Machine-learning estimates, not calculations

At the ML-estimated HSE06 level, C on O's site next to Mg on Zn's site in wurtzite ZnO shows a fixed-charge binding energy for C_O(0) + Mg_Zn(0) → C_O–Mg_Zn(0) of -0.35 eV.
At the estimated r2SCAN level, the 0 state of C atom at an interstitial site in Si2N2O (space group Cmc21) (orthorhombic) shows a migration energy of 1.95 eV.
At the ML-HSE06 level, the In-on-Ga substitution in the first coordination shell of the Na-on-Ga substitution in zinc-blende GaAs shows a binding energy (positive if they attract) (In_Ga(0) + Na_Ga(-1) → In_Ga–Na_Ga(-1)) of 0.03 eV.
At the ML-predicted HSE06 level, the first-neighbour pair formed by substitutional N on the O site and substitutional Se on the O site in wurtzite BeO (space group P63mc) (remark: shallow levels aren't counted) shows a thermodynamic -1/-3 level above the valence band of 9.53 eV.
At the estimated HSE06 level, one Zr atom in place of a host Sn atom as a nearest neighbour of a vacancy left by a missing O atom in rutile SnO2 (remark: shallow levels aren't counted) shows a transition level above valence band (+1/0) of 2.67 eV.
At the estimated HSE06 level, a single Ti atom replacing Ge and one Co atom in an interstitial position on neighbouring sites in quartz-type GeO2 shows a binding energy of the -1 complex of 0.47 eV.
According to estimated HSE06, interstitial Be paired with the N_O substitutional defect at nearest-neighbour distance in bixbyite In2O3 (space group Ia-3) has a binding energy (Fermi level at mid-gap) of 0.5 eV.
At the estimated HSE06 level, Ag substituting for Si paired with Al in place of one Si atom in diamond cubic Si (space group Fd-3m) shows a binding energy (positive if they attract) (between neutral defects) of 1.37 eV.
According to ML-predicted HSE06, a N_O substitution next to Te at an O site in HfO2 (space group Pca21) (remark: shallow levels aren't counted) has a transition level below conduction band (-1/-3) of 0.3 eV.
According to surrogate HSE06, the Be_C-Be_C pair in diamond (remark: shallow levels aren't counted) has a E(0/-1) − E_VBM of 1.9 eV.
At the ML-HSE06 level, interstitial Cu next to interstitial F in cubic BN shows a fixed-charge binding energy (q = +2) of 0.97 eV.
At the ML-HSE06 level, a single In atom replacing W as a nearest neighbour of one Sc atom in place of a host W atom in 2H-WS2 shows a binding energy for E_F pinned at mid-gap of -0.81 eV.
At the ML-estimated HSE06 level, the Na_Cu-H_i complex in cuprite Cu2O (remark: shallow levels aren't counted) shows a ε(+1/0) − E_V of 0.94 eV.
At the ML-predicted HSE06 level, the Ga_P-In_P pair in zinc-blende InP (space group F-43m) (remark: shallow levels aren't counted) shows a transition level above valence band (0/-1) of 0.92 eV.
At the ML-estimated HSE06 level, the Mn_Si-V_Si complex in zircon-type HfSiO4 shows a binding energy (positive if they attract) (Mn_Si(0) + v_Si(-4) → Mn_Si–v_Si(-4)) of 0.49 eV.
According to ML-estimated HSE06, a complex of Sc replacing an In atom and a Si_O substitution in InGaZnO4 (space group P2/m) (an ordered alloy) has a binding energy (positive if they attract) (Fermi level at mid-gap) of 0.31 eV.